# Machine-learning estimates for materials that may not exist

[ML-r2SCAN+rVV10 with HSE06 band edges] R-3c CaCO3(10-11) on P63/mmc MoTe2(0001): valence offset (film less substrate) = -2.04 eV
[ML-r2SCAN+rVV10 with HSE06 band edges] P41212 TeO2(100) on Pbcn MgNb2O6(010): valence offset (film less substrate) = 1.11 eV
[ML-r2SCAN+rVV10 with HSE06 band edges] ZnGeAs2 (100) [I-42d] on top of ZnGa2Se4 (001) [I-4], coincidence cell 2: valence offset (film less substrate) = 1.08 eV
[ML-r2SCAN+rVV10 with HSE06 band edges] Ar (110) [Fm-3m] on top of Zn2PN3 (100) [Cmc21]: valence offset (film less substrate) = -5.48 eV
[ML-r2SCAN+rVV10 with HSE06 band edges] BiGaO3 (010) [Pcca] on top of Bi2SiO5 (100) [Cmc21], coincidence cell 4: valence offset (film less substrate) = 0.96 eV
[ML-r2SCAN+rVV10 with HSE06 band edges] BeS (110) [F-43m] on top of ZnTe (110) [F-43m]: valence offset (film less substrate) = -1.61 eV
[ML-r2SCAN+rVV10 with HSE06 band edges] ZrO2 (111) [Fm-3m] on top of BN (110) [F-43m]: valence offset (film less substrate) = -1.18 eV
[ML-r2SCAN+rVV10 with HSE06 band edges] MoSe2 (0001) [P63/mmc] on top of RbCl (100) [Fm-3m]: valence offset (film less substrate) = 1.86 eV
[ML-r2SCAN+rVV10 with HSE06 band edges] SrTiO3 (100) [Pm-3m] on top of InP (110) [F-43m]: valence offset (film less substrate) = -1.94 eV
[ML-r2SCAN+rVV10 with HSE06 band edges] Ba4Ta2O9 (0001) [P63/m] on top of ScTaO4 (010) [P2/c]: valence offset (film less substrate) = 2.57 eV
[ML-r2SCAN+rVV10 with HSE06 band edges] LiBr (100) [Fm-3m] on top of Rb2S (111) [Fm-3m]: valence offset (film less substrate) = -3.27 eV
[ML-r2SCAN+rVV10 with HSE06 band edges] AlP (111)A [F-43m] on top of MoO3 (100) [Pnma]: valence offset (film less substrate) = 2.07 eV
[ML-r2SCAN+rVV10 with HSE06 band edges] Fd-3m Mg2GeO4(110) on R-3c LaAlO3(01-12), fit 3: valence offset (film less substrate) = -1.40 eV
[ML-r2SCAN+rVV10 with HSE06 band edges] ZnAs2 (100) [P21/c] on top of Ba3GeO (010) [Pnma]: valence offset (film less substrate) = -0.44 eV
[ML-r2SCAN+rVV10 with HSE06 band edges] ZnSe (110) [F-43m] on top of Ba2PdF6 (100) [Cmce], coincidence cell 2: valence offset (film less substrate) = 2.42 eV
[ML-r2SCAN+rVV10 with HSE06 band edges] SiO2 (10-10) [P3221] on top of PbTe (100) [Fm-3m]: valence offset (film less substrate) = -3.76 eV